Rough figures, taken from calculations and perturbed at random

| crystal | system | functional | remark | transition level ε(0/-) measured from the VBM [eV] |
|---|---|---|---|---|
| gallium(III) arsenide | C-Cu pair (C_As–Cu_Ga) | approximate HSE | C_As–Cu_Ga(0) may not be converged | 0.35 |